These calculated values have been blurred a little, so none is exact.

This section concerns Bi in place of Ge or Si at the interface of Si0.75Ge0.25 on Si(001) (1.69×10¹⁴ per cm²) (remark: the alloy is an ordered stand-in), whose segregation energy (from the interior of Si) in approximate DFT-r2SCAN is -0.03 eV.
Result for the C_{Al}–Zn_{Al} pair in corundum (aluminium oxide), approximate DFT-HSE06 level, transition level above valence band (+1/0): 0.8 eV.
Approximate DFT-r2SCAN segregation energy (from the interior of Ge) for Bi in place of Ge or Si at the interface of Si0.5Ge0.5 on Ge(001) (0.78×10¹⁴ per cm²) (remark: the alloy is an ordered stand-in): about -0.04 eV.
Modelling the 2D heterostructure PtSe₂/SnS₂ (remark: this method failed a lab check: barrier for holes) with approximate r2SCAN+rVV10 with HSE06 band edges, one finds that the hole barrier from the lower sheet into the upper is -1.95 eV.
The predicted free energy of segregation to grain boundaries for a solid solution of tantalum in ruthenium at a temperature of 850 K, using approximate DFT-r2SCAN, is about -0.05 eV.
Question: For the Si_{Al}–Si_{Al} pair in theta-aluminium oxide, what is the binding energy (positive if they attract) (Si_Al(-1) + Si_Al(-1) → Si_Al–Si_Al(-2)) in approximate DFT-HSE06? Answer: 1.11 eV.
Using approximate r2SCAN (VASP, relaxed, force limit: 0.01, spin orbit: False), we find that the segregation energy from the bulk for Sn substituting for Si in plane 5 (site 4, 4 Si neighbors) at the a-Ti₀.₃₃Si₀.₆₇/Si interface, sample 4 is 0.0 eV.
The approximate DFT-r2SCAN energy relative to the main interface site (in place of Si, in the sixth atomic layer of Si0.25Ge0.75) for Tl in place of Ge or Si at the interface of Ge on Si0.25Ge0.75(001) (1.59×10¹⁴ per cm²) (remark: the alloy is an ordered stand-in) is about 0.11 eV.
Estimated hole barrier for a ZrAg contact on c-BN(001) (remark: this method failed its lab check) (approximate r2SCAN with HSE06 band edges): about 2.5 eV.
The predicted binding energy (positive if they attract) (Mg_Ga(-1) + v_N(+3) → Mg_Ga–v_N(+2)) for Mg on Ga's site next to a vacancy of N in wurtzite GaN (P63mc), using approximate DFT-r2SCAN, is about 1.81 eV.
